Machine-learning estimates, not calculations

Crystal	Symmetry	Case	Functional	Result
HfZrO4	Pc	nearest-neighbor pair of La on the Zr site and substitutional As on the O sublattice, an ordered alloy	ML-predicted HSE06	binding energy (positive if they attract) (As_O(+5) + La_Zr(-1) → As_O–La_Zr(+4)) 1.25 eV
ferroelectric orthorhombic HfO2	-	Y substituting for Hf beside substitutional As on the O sublattice	ML-HSE06	charge-neutral pair binding energy 2.26 eV
2H-MoS2	-	Br on the S sublattice as a nearest neighbour of Mo substituting for S	ML-predicted HSE06	fixed-charge binding energy (q = +2) -0.37 eV
4H-SiC	-	nearest-neighbor pair of a Ni_i interstitial and P replacing a C atom	ML-HSE06	charge-conserving binding energy for P_C(+1) + Ni_i(+1) → P_C–Ni_i(+2) -0.39 eV
monoclinic Ga2O3	-	Fe_Ga-Co_i pair	ML-predicted HSE06	binding energy (positive if they attract) (Fe_Ga(0) + Co_i(+2) → Fe_Ga–Co_i(+2)) 0.11 eV
fluorite CeO2	-	Ti atom occupying a Ce site beside a Ti atom occupying a Ce site	ML-predicted HSE06	binding energy (positive if they attract) (Ti_Ce(-1) + Ti_Ce(-1) → Ti_Ce–Ti_Ce(-2)) 0.26 eV
CaF2	Fm-3m	C_i defect with the S_F substitutional defect as its nearest neighbour	ML-estimated HSE06	association energy for S_F(+1) + C_i(+4) → S_F–C_i(+5) -0.21 eV
rock-salt MgO	-	complex of a Ti atom occupying a Mg site and a Co_i interstitial	ML-estimated HSE06	complex binding energy with E_F at the valence band's top -2.27 eV
zinc-blende GaAs	-	La on Ga's site next to interstitial Fe	estimated HSE06	pair binding energy (La_Ga(0) + Fe_i(0) → La_Ga–Fe_i(0)) 0.17 eV
wurtzite ZnO	P63mc	Ba on Zn's site next to Si on Zn's site	ML-HSE06	neutral-state association energy 0.23 eV
monoclinic ZrO2	-	substitutional Ba on the Zr site adjacent to Ta occupying one Zr site	ML-HSE06	energy lowering upon pairing, Ba_Zr(-2) + Ta_Zr(0) → Ba_Zr–Ta_Zr(-2) 0.17 eV
rutile titanium dioxide	P42/mnm	boron incorporated on the titanium sublattice paired with a vanadium interstitial defect	ML-HSE06 hybrid DFT	pair binding energy ((B_Ti–vanadium_i)^{3+} from B_Ti^{0} + vanadium_i^{3+}, energy released on pairing) 1.19 eV
bixbyite Y2O3	-	Fe-on-Y substitution immediately neighbouring Ge occupying one Y site	ML-HSE06	binding energy for Fe_Y(-1) + Ge_Y(-1) → Fe_Y–Ge_Y(-2) 0.23 eV
silicon	-	Pd_Si-Sb_Si pair	ML-estimated HSE06	binding energy for Pd_Si(-1) + Sb_Si(+1) + e⁻ → Pd_Si–Sb_Si(-1) 0.69 eV
β-Si3N4	-	Sn at a Si site beside Ba substituting for Si	estimated HSE06	binding energy (Fermi level at the conduction band's bottom) -2.91 eV
quartz-type GeO2	-	complex of a gallium atom occupying a germanium site and an extra, interstitial fluorine atom	ML-HSE06	stabilization energy of the pair in Ga_Ge(0) + F_i(0) → Ga_Ge–F_i(0) 1.13 eV